Learned estimates of DFT results (not calculations):

largely disordered Mo3Ca on amorphous HfSiO4
functional: ML-r2SCAN meta-GGA
remark: a learned potential made the glass
unrelaxed work of separation: 2.95 J/m²

CuPt in contact with a-SiO$_{2}$
functional: ML-r2SCAN meta-GGA
remark: a learned potential made the glass
unrelaxed work of separation: 0.53 J/m²

crystalline In3TcN4 on amorphous ZrO2
functional: ML-r2SCAN meta-GGA
remark: a learned potential made the glass
unrelaxed work of separation: 1.66 J/m²

crystalline Ta$_{3}$MoC$_{4}$ in contact with a-HfO$_{2}$, interfacial oxygen 2 nm⁻²
functional: ML-r2SCAN meta-GGA
remark: a learned potential made the glass
unrelaxed work of separation: 3.58 J/m²

BiCa in contact with a-ZrO$_{2}$
functional: ML-r2SCAN meta-GGA
remark: a learned potential made the glass
unrelaxed work of separation: 2.02 J/m²

crystalline W$_{3}$Mg in contact with a-SiO$_{2}$
functional: ML-r2SCAN meta-GGA
remark: a learned potential made the glass
unrelaxed work of separation: 2.15 J/m²

zirconium in contact with a-HfSiO$_{4}$
functional: ML-r2SCAN meta-GGA
remark: a learned potential made the glass
unrelaxed work of separation: 2.76 J/m²

crystalline HfTi in contact with a-HfO$_{2}$
functional: ML-r2SCAN meta-GGA
remark: a learned potential made the glass
unrelaxed work of separation: 4.27 J/m²